Surrogate-model predictions

Task: estimate the ML-r2SCAN+rVV10 result for cubic Nb3Ge(111)/hexagonal Mg(0001).
Answer: interfacial work of separation 2.08 J m⁻²

Q: What does ML-r2SCAN+rVV10 give for rhombohedral SrSn2As2(0001)/cubic RuAl(100)?
A: The interfacial work of separation is 2.7 J m⁻².

Q: What does ML-r2SCAN+rVV10 give for rutile RuO2(110)/cubic CaS(100) (remark: this method failed a lab check: work of separation)?
A: The interfacial work of separation is 0.97 J m⁻².

Task: estimate the ML-r2SCAN+rVV10 result for hexagonal La10Si8O3(10-10)/hexagonal MnBi(10-10).
Answer: interfacial work of separation 1.32 J m⁻²

Q: What does ML-r2SCAN+rVV10 give for rock-salt HgPo(100)/C15 HfMo2(100)?
A: The interfacial work of separation is 3.09 J m⁻².

Q: What does ML-r2SCAN+rVV10 give for L10 MnPt(001)/spinel ZnCr2O4(100) (remark: this method failed a lab check: work of separation)?
A: The interfacial work of separation is 2.75 J m⁻².

Task: estimate the ML-r2SCAN+rVV10 result for CsCl-type LiTl(111)/B2 TiTc(110).
Answer: interfacial work of separation 2.1 J m⁻²

Task: estimate the ML-r2SCAN+rVV10 result for hexagonal Ti2InN(10-10)/chalcopyrite AgAlTe2(101) (remark: this method failed a lab check: work of separation).
Answer: interfacial work of separation 0.91 J m⁻²

Task: estimate the ML-r2SCAN+rVV10 result for D03 LaMg3(110)/hexagonal SrCuAs(0001) (remark: this method failed a lab check: work of separation).
Answer: interfacial work of separation 1.39 J m⁻²

Task: estimate the ML-r2SCAN+rVV10 result for tetragonal CoPt(001)/hexagonal NiSb(10-10).
Answer: interfacial work of separation 2.56 J m⁻²

Task: estimate the ML-r2SCAN+rVV10 result for P63/mmc Be(0001) on P42/mmc PtS(110) (remark: this method failed a lab check: work of separation).
Answer: interfacial work of separation 2.15 J m⁻²

Task: estimate the ML-r2SCAN+rVV10 result for CuZn(110) on BaO-ended BaZrO3(001) (cubic perovskite structure) (remark: this method failed a lab check: a work of adhesion's change between two substrates).
Answer: interfacial work of separation 0.81 J m⁻²

Q: What does ML-r2SCAN+rVV10 give for cubic SrMg(100)/orthorhombic Pb2OClF(010) (remark: this method failed a lab check: work of separation)?
A: The interfacial work of separation is 0.75 J m⁻².

Task: estimate the ML-r2SCAN+rVV10 result for hexagonal WB2(0001)/hexagonal NbSe2(0001).
Answer: interfacial work of separation 2.53 J m⁻²

Task: estimate the ML-r2SCAN+rVV10 result for orthorhombic V3B4(001)/cubic MgRh2O4(100) (remark: this method failed a lab check: work of separation).
Answer: interfacial work of separation 4.85 J m⁻²

Task: estimate the ML-r2SCAN+rVV10 result for orthorhombic IrGe(101)/hexagonal Ru(0001).
Answer: interfacial work of separation 3.99 J m⁻²

Task: estimate the ML-r2SCAN+rVV10 result for cubic ScPdSb(100)/tetragonal K2UO4(001).
Answer: interfacial work of separation 0.67 J m⁻²

Q: What does ML-r2SCAN+rVV10 give for cubic ZrB12(110)/TiSi2(010) (Cmcm)?
A: The interfacial work of separation is 3.93 J m⁻².

Task: estimate the ML-r2SCAN+rVV10 result for V(110)/Sr-terminated SrVO3(001) (remark: this method has passed no lab check, and failed one on pairs that react).
Answer: interfacial work of separation 1.68 J m⁻²

Task: estimate the ML-r2SCAN+rVV10 result for Al(001) on Ni2B(101) (CuAl2 structure) (remark: this method has passed no lab check, and failed one on pairs that react).
Answer: interfacial work of separation 4.04 J m⁻²

Task: estimate the ML-r2SCAN+rVV10 result for tetragonal CoSn2(100)/fcc Ni(100).
Answer: interfacial work of separation 2.56 J m⁻²

Q: What does ML-r2SCAN+rVV10 give for I4/mcm W2B(001) on Fd-3m HfMo2(110)?
A: The interfacial work of separation is 5.47 J m⁻².

Q: What does ML-r2SCAN+rVV10 give for tetragonal ZrAl3(001)/tetragonal LaOBr(001) (remark: this method failed a lab check: work of separation)?
A: The interfacial work of separation is 0.58 J m⁻².

Q: What does ML-r2SCAN+rVV10 give for I4/mcm CuAl2(101) on P-6m2 NbN(10-10)?
A: The interfacial work of separation is 2.33 J m⁻².

Task: estimate the ML-r2SCAN+rVV10 result for hexagonal WN(10-10)/α-V3S(100).
Answer: interfacial work of separation 3.1 J m⁻²

Task: estimate the ML-r2SCAN+rVV10 result for D0a TaNi3(001)/chalcopyrite MgGeP2(110) (remark: this method failed a lab check: work of separation).
Answer: interfacial work of separation 2.91 J m⁻²

Q: What does ML-r2SCAN+rVV10 give for tetragonal FePd(101)/tetragonal W5Si3(101)?
A: The interfacial work of separation is 3.87 J m⁻².

Task: estimate the ML-r2SCAN+rVV10 result for I4/mcm Ni2B(110) on P4/nmm NdOBr(001) (remark: this method failed a lab check: work of separation).
Answer: interfacial work of separation 0.52 J m⁻²

Task: estimate the ML-r2SCAN+rVV10 result for orthorhombic CaTi2O4(021)/tetragonal WSi2(001).
Answer: interfacial work of separation 3.07 J m⁻²

Q: What does ML-r2SCAN+rVV10 give for brownmillerite-type Ca2Al2O5(010)/rock-salt KI(100)?
A: The interfacial work of separation is 0.55 J m⁻².

Task: estimate the ML-r2SCAN+rVV10 result for Pm-3n V3Sn(110) on Fd-3m LiZn(110).
Answer: interfacial work of separation 2.94 J m⁻²

Q: What does ML-r2SCAN+rVV10 give for β-W(110)/cubic ScPd3(111)?
A: The interfacial work of separation is 4.15 J m⁻².